Machine-learning estimates, not calculations

formula, theory, remark, ideal work of separation [J m-2]
R-3m CaCN2 (01-12)/Fd-3m Ca2Ta2O7 (110), ML-estimated r2SCAN+rVV10, -, 0.9
P6_3/mmc AlTi4N3 (0001)/Cmcm ZrTe5 (010), ML-estimated r2SCAN+rVV10, -, 2.12
Pm-3m MgAg(110) on Pmn21 AgCd2GaS4(100), ML-estimated r2SCAN+rVV10, this method failed a lab check: work of separation, 1.17
Pnnm FeAs2 (101)/Fm-3m LaN (100), ML-estimated r2SCAN+rVV10, -, 1.3
Pm-3m TiRe (111)/Cmce CoGe2 (201), ML-estimated r2SCAN+rVV10, -, 3.97
P6_3/mcm Zr5Si3 (10-10)/Fd-3m YIr2 (100), ML-estimated r2SCAN+rVV10, -, 4.19
I4/mcm Zr2Si (101)/Fm-3m Pt (111), ML-estimated r2SCAN+rVV10, -, 5.24
I4/mcm W2B (211)/Pm-3m BaSnO3 (100), ML-estimated r2SCAN+rVV10, this method failed a lab check: work of separation, 2.57
P-3m1 Li2CeP2(10-11) on P21/m V2O5(001), ML-estimated r2SCAN+rVV10, -, 0.94
P6_3/mmc Hf (10-10)/Cmc2_1 WP2 (021), ML-estimated r2SCAN+rVV10, -, 4.89
P4_2/mnm MgSb2O6 (001)/P4/nmm BaHBr (001), ML-estimated r2SCAN+rVV10, -, 0.7
Pm-3m ScRh3 (111)/Fd-3m LuIr2 (111), ML-estimated r2SCAN+rVV10, -, 4.48
R-3m Y2C (0001)/Pnma ZrPtGe (101), ML-estimated r2SCAN+rVV10, -, 2.96
Pm-3m SrMg (100)/Cmcm LaRh (010), ML-estimated r2SCAN+rVV10, -, 1.18
Li (110) coating on CoSi2 (110), ML-estimated r2SCAN+rVV10, "this method has passed no lab check, and failed one on pairs that react", 2.26
Pnma Pd3B (001)/Cmcm YGe (010), ML-estimated r2SCAN+rVV10, -, 2.73